Estimated by a model fitted to DFT

At the ML-estimated r²SCAN+rVV10 level, a monoclinic Ir₄Si₅(101̄)/cubic Sc₃InN(111) junction shows a work of separation per unit area of 3.28 J m⁻².
At the ML-estimated r²SCAN+rVV10 level, a rock-salt KF(100)/brownmillerite Ba₂In₂O₅(100) junction shows a work of separation per unit area of 0.69 J m⁻².
According to ML-estimated r²SCAN+rVV10, a cubic CoSi(100)/rock-salt LaBi(100) junction has a work of separation per unit area of 1.69 J m⁻².
According to ML-estimated r²SCAN+rVV10, an orthorhombic Pd₃Te₂(021)/fcc Pt(100) junction has a work of separation per unit area of 2.91 J m⁻².
According to ML-estimated r²SCAN+rVV10, a monoclinic Ni₃Sn₄(001)/rock-salt InTe(111) junction has a work of separation per unit area of 1.27 J m⁻².
At the ML-estimated r²SCAN+rVV10 level, a tetragonal Ba₂Nb₅O₉(001)/rock-salt TbTe(100) junction shows a work of separation per unit area of 1.85 J m⁻².
According to ML-estimated r²SCAN+rVV10, an orthorhombic Ag₂SiO₃(001)/rhombohedral ZnCO₃(101̄4) junction has a work of separation per unit area of 0.76 J m⁻².
According to ML-estimated r²SCAN+rVV10, a hexagonal SrAg₅(112̄1)/β-Ta₂N(101̄0) junction has a work of separation per unit area of 2.46 J m⁻².
According to ML-estimated r²SCAN+rVV10, a hexagonal WN(101̄0)/hexagonal BaNiO₃(101̄0) junction (remark: this method failed a lab check: work of separation) has a work of separation per unit area of 0.54 J m⁻².
According to ML-estimated r²SCAN+rVV10, a cubic PbTiO₃(100)/cubic CsCl(110) junction has a work of separation per unit area of 0.61 J m⁻².
According to ML-estimated r²SCAN+rVV10, a bcc Mo(110)/tetragonal Nb₃B₂(110) junction has a work of separation per unit area of 6.66 J m⁻².
At the ML-estimated r²SCAN+rVV10 level, Fm-3m CsF(100) on P42/mnm GeO2(100) shows a work of separation per unit area of 0.29 J m⁻².
According to ML-estimated r²SCAN+rVV10, a hexagonal Ti₅Si₃(0001)/tetragonal TiAl(101) junction has a work of separation per unit area of 3.56 J m⁻².
According to ML-estimated r²SCAN+rVV10, Immm V3B4(001) on F-43m GaN(100) (remark: this method failed a lab check: work of separation) has a work of separation per unit area of 4.72 J m⁻².
At the ML-estimated r²SCAN+rVV10 level, a hexagonal Re(101̄1)/rhombohedral CsICl₂(011̄2) junction (remark: this method failed a lab check: work of separation) shows a work of separation per unit area of 2.01 J m⁻².
According to ML-estimated r²SCAN+rVV10, P42/mmc PtS(100) on R-3m RbDyS2(0001) has a work of separation per unit area of 0.75 J m⁻².